Predictions of a model fitted to DFT for possibly hypothetical materials

1. SrMg2Sb2 (space group I4/mmm), (103) face, from the bulk band edges: ML-r2SCAN+rVV10 ionization potential 3.89 eV
2. Sr12Zn5Ru4O25 (space group Pm), at 300 K: ML-r2SCAN isotopically pure lattice thermal conductivity 2.27 W/(m K)
3. InGaP (In fraction 0.1875)/Al0.8125Ga0.1875As0.25P0.75, coherently strained to (001)-oriented GaAs: ML-HSE06 with spin–orbit coupling (remark: this method failed a lab check) electron barrier from the first layer into the second -0.33 eV
4. Ca3MoO6 (space group P2_1/c), temperature: 300: ML-r2SCAN mean lattice thermal conductivity with one isotope of each element at 300 K by the Boltzmann equation in r2SCAN 2.27 W/(m K)
5. Zr2PbN (space group P63/mmc), (10-12) surface: ML-r2SCAN work function 3.50 eV
6. molybdenum disilicide-structured WSi2(101) covered by Sn(100): ML-r2SCAN+rVV10 (remark: this method failed a lab check) work of separation 1.67 J/m²
7. RbLuBeS3 (space group Cmcm), (170) face: ML-r2SCAN surface energy 0.41 J/m²
8. Sr3Hf/Al2O3 gate stack, interfacial oxygen 7 nm⁻²: ML-r2SCAN (remark: a learned potential made the glass) unrelaxed work of separation 2.40 J/m²
9. amorphous Si61N39 oxynitride with 30% N: ML-r2SCAN (remark: a learned potential made the glass) static dielectric constant 6.77
10. Li3Ti2Zn10AgS16 (space group R3): ML-HSE06 electronic permittivity 5.26
11. Mg(SrH)2(PH4)2 (space group Pm), at 300 K: ML-r2SCAN+U isotopically pure lattice thermal conductivity 1.76 W/(m K)
12. Ba2Mg2Ta3 (space group C2/m): ML-r2SCAN bulk modulus 33.2 GPa